Predictions of a model fitted to DFT for real and hypothetical materials (not calculations):

[ML-r2SCAN] RuIr3Ga4 [I4/mmm], (001) surface: E_surf = 1.8 J m-2
[ML-r2SCAN] (100) LiH₂PO₄ surface [Pna2₁, No. 33]: E_surf = 0.4 J m-2
[ML-r2SCAN] (010) Ga₅Pd₆Mn surface [Cmmm, No. 65]: E_surf = 1.1 J m-2
[ML-r2SCAN] (221) GaMn₃ surface [Pm3̄m, No. 221]: E_surf = 1.6 J m-2
[ML-r2SCAN+rVV10] (010) Hf₃Y₂ surface [Fdd2, No. 43]: E_surf = 1.5 J m-2
[ML-r2SCAN] (010) TaCr₂Te₆ surface [P1̄, No. 2]: E_surf = 0.1 J m-2
[ML-r2SCAN] (001) Cu₂SrO₃ surface [Cmmm, No. 65]: E_surf = 0.9 J m-2
[ML-r2SCAN] (210) Au₃NbTi₄ surface [I4/mcm, No. 140]: E_surf = 2.0 J m-2